Machine-learning estimates, not calculations

wurtzite AlN, Zr on the Al sublattice in the first coordination shell of Mo on the Al sublattice by estimated HSE06 -> fixed-charge binding energy (q = +3) -0.92 eV
quartz (SiO2) (P3221), one F atom in place of a host O atom adjacent to Cd occupying one Si site by estimated HSE06 -> fixed-charge binding energy for Cd_Si(-2) + F_O(-1) → Cd_Si–F_O(-3) -0.51 eV
zinc-blende GaAs, P substituting for As and the Ga vacancy on neighbouring sites by ML-predicted HSE06 (remark: shallow levels aren't counted) -> energy of the -2/-3 transition above the valence band top 0.86 eV
monoclinic HfO2, Be on the Hf sublattice paired with Mg at a site normally held by Hf at nearest-neighbour distance by surrogate HSE06 -> charge-neutral pair binding energy 1.46 eV
zinc-blende InP, Hf on In's site next to Ti on In's site by ML-estimated HSE06 -> binding energy for all-neutral constituents 0.01 eV
alpha-Al2O3 (R-3c), Se on O's site next to Zr on Al's site by estimated HSE06 (remark: shallow levels aren't counted) -> +4/+3 ionization level above the VBM 0.06 eV
wurtzite GaN (P63mc), nearest-neighbor pair of the Ga vacancy and Y substituting for Ga by ML-estimated HSE06 -> binding energy, neutral complex from neutral partners 0.57 eV
bulk 2H-MoS2, Cr interstitial and C on the S sublattice on neighbouring sites by estimated HSE06 -> E_B (neutral) 2.86 eV